{"compound": "lanthanum scandium oxide (La3ScO6)", "space_group": "Pnnm, No. 58", "system": "(100) surface", "method": "ML-r²SCAN", "ionization potential [eV]": 5.29}